Summary
Co4Cu3O24P6
ML-estimated highest phonon frequency: 1300 cm⁻¹
Summary
PrSr2NbO6
ML-estimated highest phonon frequency: 850 cm⁻¹
Summary
H2PdN2
ML-estimated highest phonon frequency: 2900 cm⁻¹
Summary
CoCl3O9
ML-estimated highest phonon frequency: 1200 cm⁻¹